molybdenum selenide (MoSe2) [R3m, no. 160], oxygen replacing selenium (OSe), Δμ at the growth limit of lowest defect ΔHf
functional: ML-r2SCAN with HSE06 band edges
remark: further charges may be stable
formation energy ΔEf with the Fermi level at the center of the bandgap: 0.56 eV

palmierite-type Ba3(PO4)2, lanthanum replacing barium (LaBa), Δμ at the growth limit of lowest defect ΔHf
functional: ML-r2SCAN with HSE06 band edges
remark: further charges may be stable
formation energy ΔEf with the Fermi level at the center of the bandgap: -0.14 eV

TeSe [P1, no. 1], bromine replacing selenium (BrSe), Δμ at the growth limit of lowest defect ΔHf
functional: ML-r2SCAN+rVV10 with HSE06 band edges
remark: further charges may be stable
formation energy ΔEf with the Fermi level at the center of the bandgap: 1.23 eV

AgSbSe [Pnma], interstitial H
functional: an ML model of the study of a defect (r2SCAN+rVV10, against HSE06's band edges)
remark: further charges may be stable
mid-gap defect formation energy in the most favourable chemical-potential limit: 1.42 eV

ZnGeF6 [R-3], Zn on Ge's site, in the growth that favours it most
functional: ML-r2SCAN with HSE06 band edges
remark: further charges may be stable
formation energy ΔEf with the Fermi level at the center of the bandgap: 1.30 eV

barium zirconium oxide (Ba2ZrO4) [I4/mmm, no. 139], niobium replacing zirconium (NbZr)
functional: an ML model of the study of a defect (r2SCAN, against HSE06's band edges, with one trapped carrier's self-interaction removed)
remark: further charges may be stable
mid-gap defect formation energy in the most favourable chemical-potential limit: -0.89 eV

sillenite Bi12GeO20, interstitial hydrogen atom (H_i)
functional: an ML model of the study of a defect (r2SCAN, against HSE06's band edges, with one trapped carrier's self-interaction removed)
remark: further charges may be stable
mid-gap defect formation energy in the most favourable chemical-potential limit: 0.27 eV

AgCuZnSiTe4 [I-4, no. 82], phosphorus replacing tellurium (PTe), Δμ at the growth limit of lowest defect ΔHf
functional: ML-r2SCAN+rVV10 with HSE06 band edges
remark: further charges may be stable
formation energy ΔEf with the Fermi level at the center of the bandgap: 0.80 eV

lanthanum yttrium hafnium nitride (LaY3Hf3N8) [Cmc21, no. 36], aluminum replacing hafnium (AlHf)
functional: an ML model of the study of a defect (r2SCAN+rVV10, against HSE06's band edges, with one trapped carrier's self-interaction removed)
remark: further charges may be stable
mid-gap defect formation energy in the most favourable chemical-potential limit: 2.18 eV

Ca4Nb2O9 [P63/m], W on Nb's site, in the growth that favours it most
functional: ML-r2SCAN with HSE06 band edges
remark: further charges may be stable
formation energy ΔEf with the Fermi level at the center of the bandgap: -0.78 eV

barium palladium telluride (BaPdTe) [I41md, no. 109], fluorine replacing tellurium (FTe), Δμ at the growth limit of lowest defect ΔHf
functional: ML-r2SCAN+rVV10 with HSE06 band edges
remark: further charges may be stable
formation energy ΔEf with the Fermi level at the center of the bandgap: 2.54 eV

K6Al2Ge2Te7S4 [P1], Al vacancy, in the growth that favours it most
functional: ML-r2SCAN with HSE06 band edges
remark: further charges may be stable
formation energy ΔEf with the Fermi level at the center of the bandgap: 1.48 eV

Mg3ZnO4 [Cm], F on O's site, in the growth that favours it most
functional: ML-r2SCAN with HSE06 band edges
remark: further charges may be stable
formation energy ΔEf with the Fermi level at the center of the bandgap: -0.13 eV

silver tantalum sulfide (Ag3TaS4) [Pnma, no. 62], interstitial hydrogen atom (H_i)
functional: an ML model of the study of a defect (r2SCAN+rVV10, against HSE06's band edges)
remark: further charges may be stable
mid-gap defect formation energy in the most favourable chemical-potential limit: 1.74 eV

Mg4Sb6O19 [I23, no. 197], germanium replacing antimony (GeSb), Δμ at the growth limit of lowest defect ΔHf
functional: ML-r2SCAN with HSE06 band edges
remark: further charges may be stable
formation energy ΔEf with the Fermi level at the center of the bandgap: 2.00 eV

Ra2SiO4 [P213], Ra on Si's site, in the growth that favours it most
functional: ML-r2SCAN with HSE06 band edges
remark: further charges may be stable
formation energy ΔEf with the Fermi level at the center of the bandgap: 3.63 eV